Machine-learning estimates, not calculations

| Crystal | Theory | Remark | Ideal work of separation [J/m²] |
|---|---|---|---|
| Cu(001) on a TiO2(110) (brookite structure) substrate | ML-r2SCAN+rVV10 | this method failed a lab check: a work of adhesion's change between two substrates | 0.92 |
| CoAl(110) on a RuB2(110) (ruthenium diboride type) substrate | ML-r2SCAN+rVV10 | this method has passed no lab check, and failed one on pairs that react | 4.17 |